Neural-network predictions:

Li5Fe3Ti2O10 (P-4, #81) by ML-HSE06 => electronic polarizability αe 24.7 Å³ per formula unit
Gd4Fe3Co9B16Se48 (Pbcn, #60) by ML-HSE06 => electronic polarizability αe 85 Å³ per formula unit
ZnAsO2 (C2, #5) by ML-r2SCAN => electronic polarizability αe 8.1 Å³ per formula unit
LiHgVO4 (P-421m, #113) by ML-HSE06 => electronic polarizability αe 10.6 Å³ per formula unit
Li5SbS5 (C2/m, #12) by ML-HSE06 => electronic polarizability αe 27.9 Å³ per formula unit
BaNaAuGeS4 (C2, #5) by ML-HSE06 => electronic polarizability αe 27.0 Å³ per formula unit
Cs2CdSb2O6Cl2 (Cm, #8) by ML-HSE06 => electronic polarizability αe 26.7 Å³ per formula unit
BaS2O4(PO4)2 (Cm, #8) by ML-r2SCAN => electronic polarizability αe 19.9 Å³ per formula unit
K2Ba(SO4)2 (R-3m, #166) by ML-HSE06 => electronic polarizability αe 14.9 Å³ per formula unit
SrZnAu2O4 (Cm, #8) by ML-r2SCAN => electronic polarizability αe 17.8 Å³ per formula unit
Tl3CrF6 (P21/c, #14) by ML-r²SCAN and HSE06 => electronic polarizability αe 17.6 Å³ per formula unit
Y2Ru2O7 (Fd-3m) by ML-HSE06 => electronic polarizability αe 19.6 Å³ per formula unit
SrZrPtS5 (C2/c, #15) by ML-HSE06 => electronic polarizability αe 30.7 Å³ per formula unit
CsCu2NbTe4 (Ama2, #40) by ML-HSE06 => electronic polarizability αe 40.4 Å³ per formula unit
Sr(HSeO3)2 (P-1) by ML-r²SCAN and r²SCAN+rVV10 => electronic polarizability αe 13.5 Å³ per formula unit
In3GaF6 (Fm-3m, #225) by ML-r²SCAN and r²SCAN+rVV10 => electronic polarizability αe 20.6 Å³ per formula unit